CaIrPt3ScZn2 [P21/c, no. 14] by ML-DFT (r2SCAN) -> plasma frequency 3.43 eV
MgPd6Te2 [P-62m, no. 189] by ML-DFT (r2SCAN) -> plasma frequency 3.70 eV